A fitted model's guesses for real and hypothetical materials.

Calculations on monoclinic TiVTe4 (space group P2/m, #10) with ML-HSE06 yield an estimated Eg of 0.00 eV.

With ML-HSE06, we obtain for monoclinic Ag2ScO4 (space group C2/c, #15) an estimated Eg of 1.50 eV.

Calculations on monoclinic Sr16Ag15Sb15PH (space group Cm, #8) with ML-HSEsol yield an estimated Eg of 0.40 eV.

Calculations on monoclinic Ba3SnMo4O16 (space group C2, #5) with ML-HSE06 yield an estimated Eg of 4.05 eV.